Estimates for ideal, clean interfaces

ML-predicted r2SCAN+rVV10 run on orthorhombic FeAl₃Si₂(001) deposited on NaCl-type TbTe(100) finished: work of separation (WoS) = 1.5 J/m²
ML-predicted r2SCAN+rVV10 run on ε-Cu₁₅Si₄(110) deposited on cubic V₃Ge(110) finished: work of separation (WoS) = 4.56 J/m²
ML-predicted r2SCAN+rVV10 run on hexagonal NbN(10-10) deposited on trigonal TiS₂(0001) (remark: this method failed a lab check: work of separation) finished: work of separation (WoS) = 0.49 J/m²
ML-predicted r2SCAN+rVV10 run on cubic BaMoO₃(110) deposited on tetragonal Ta₅Si₃(110) finished: work of separation (WoS) = 2.55 J/m²